Surrogate-model predictions

ML-estimated HSE06 run on monoclinic HfO2, Mo at a site normally held by Hf next to the Mn_Hf substitutional defect finished: energy lowering upon pairing, Mn_Hf(-1) + Mo_Hf(+2) → Mn_Hf–Mo_Hf(+1) = 0.66 eV
surrogate HSE06 run on alpha-Al2O3, one P atom in place of a host Al atom as a nearest neighbour of Fe at an interstitial site finished: energy released by the reaction P_Al(-3) + Fe_i(0) → P_Al–Fe_i(-3) = 2.13 eV
surrogate HSE06 run on diamond-cubic Ge [Fd-3m], interstitial Li next to interstitial Li finished: fixed-charge binding energy (q = 0) = 0 eV
ML-HSE06 run on alpha-quartz SiO2, nearest-neighbour pair of interstitial H and the K interstitial finished: stabilization energy of the pair in H_i(-1) + K_i(+1) → H_i–K_i(0) = 1.84 eV
surrogate HSE06 run on bixbyite In2O3, interstitial Cr beside a La_In substitution finished: binding energy of the +3 complex = 0.17 eV
ML-estimated HSE06 run on β-Ga2O3, O at an interstitial site paired with a single Mo atom replacing Ga at nearest-neighbour distance finished: pair binding energy at total charge 0 = 1.49 eV
ML-estimated HSE06 run on wurtzite GaN, P_N-Na_i complex finished: reaction energy gain for P_N(0) + Na_i(+1) → P_N–Na_i(+1) = 0.22 eV
ML-estimated HSE06 run on wurtzite AlN, Sr on Al's site next to Ti on Al's site (remark: shallow levels aren't counted) finished: transition level above valence band (0/-1) = 4.2 eV
estimated HSE06 run on silicon, complex of Mg replacing a Si atom and Se on the Si site finished: binding energy of the pair in charge state 0 = 2.58 eV
ML-estimated HSE06 run on β-SiC, nearest-neighbor pair of an O_C substitution and chlorine substituting for carbon finished: neutral-state association energy = 1.1 eV
estimated HSE06 run on monoclinic ZrO2 [P21/c], Cl on the O sublattice as a nearest neighbour of Cd substituting for Zr finished: binding energy for Cd_Zr(0) + Cl_O(+1) → Cd_Zr–Cl_O(+1) = 1.33 eV
estimated HSE06 run on Y3Al5O12 [Ia-3d], vacancy-mediated Se diffusion, garnet, on O's site, paired with a vacancy of O, charge 0 finished: migration energy = 4.04 eV
ML-predicted HSE06 run on HfZrO4 [Pc], Ba_Hf-Li_Zr pair, an ordered alloy (remark: shallow levels aren't counted) finished: distance of the -1/-3 level below the conduction band = 3.67 eV
ML-r2SCAN run on CoSi2, Re_Si with a neighbouring V_Si, fluorite-type finished: migration energy = 2.32 eV
surrogate HSE06 run on InGaZnO4 [P2/m], Al on the Ga sublattice paired with Cd substituting for Ga at nearest-neighbour distance, an ordered alloy finished: binding energy (positive if they attract) (Al_Ga(0) + Cd_Ga(+1) → Al_Ga–Cd_Ga(+1)) = 0.08 eV
ML-HSE06 run on β-Si3N4, P occupying one N site as a nearest neighbour of one Hf atom in place of a host Si atom (remark: shallow levels aren't counted) finished: ε(-1/-2) referenced to the valence band edge = 4.63 eV